compound	symmetry	system	method	remark	result
Sn3Tc in contact with ZrO2	-	-	ML-r2SCAN	a learned potential made the glass; this method failed a lab check	metal gate effective work function 4.23 eV
InGaAs (In content 37.5%)/InGaP (In content 18.75%) interface on GaAs(001)	-	-	ML-HSE06 + spin-orbit coupling	this method failed a lab check	CBO (second layer relative to the first layer) 0.54 eV
orthorhombic Al2Er3Sr3Br6 (111) surface	Fmmm	-	an ML model of the study of adsorption in HSE06 (starting from r2SCAN's structures)	-	energy of hydrogen adsorption with the Heyd–Scuseria–Ernzerhof (HSE06) functional -0.58 eV
trigonal HfAgKF6	P312	-	ML-r2SCAN	-	average electron effective mass 0.70 m_0
trigonal Mn7Zr5 (10-11) surface	P-3m1	-	ML-r2SCAN	-	E_vac − EF 3.45 eV
orthorhombic Sr4SbAsN (130) surface	Cmcm	-	ML-r2SCAN	-	E_vac − EF 2.90 eV
IrBa in contact with ZrO2	-	-	ML-r2SCAN	a learned potential made the glass	unrelaxed work of adhesion 2.26 J/m2
K(110) on HfO2(−111) (baddeleyite structure)	-	-	ML-r2SCAN+rVV10 with HSE06 band edges	-	n-type Schottky barrier 0.71 eV
monoclinic Lu4SiO8 (111) surface	C2/m	-	ML-r2SCAN	-	E_vac − E_VBM 5.85 eV
orthorhombic Fe2Cr	Cmcm	-	ML-r2SCAN	-	plasma energy 3.81 eV
MgGeAsP	Cc	As on P's site, in the growth that favours it most	ML-r2SCAN with HSE06 band edges	further charges may be stable	E_form (EF at midgap) 0.04 eV
HfSiS contact to single-layer MoTe2	-	-	ML-r2SCAN+rVV10 with HSE06 band edges	this method failed a lab check	n-type Schottky barrier 1.00 eV